ML-r²SCAN+rVV10 with HSE06 band edges predicts that Pd(001) on SnO2-ended BaSnO3(001) (cubic perovskite structure) has an electron injection barrier of 0.6 eV. ML-r²SCAN+rVV10 with HSE06 band edges gives Ag(001) on SnO2(101) (rutile structure) an electron injection barrier of -0.1 eV.